Estimates, from a fitted model

The ML-estimated thermal conductivity of Sr4Hf3Bi4 (room temperature) is 13.2 W m⁻¹ K⁻¹.
It is well established that the ML-estimated thermal conductivity of ScPS4 is 2.20 W/(m K).
Assume the ML-estimated thermal conductivity λ of Co2GeSe3 is 2.36 W/m·K.
For Se0.94O0.06: ML-estimated thermal conductivity ≈ 0.80 W/(m K)
The room-temperature ML-estimated heat conductivity of Cs4Ni2IrS6 is 2.39 W m⁻¹ K⁻¹.
Panel (b): Ca2I4MoSe2Cl12, room-temperature ML-estimated coefficient of thermal conductivity 0.72 W/(m K).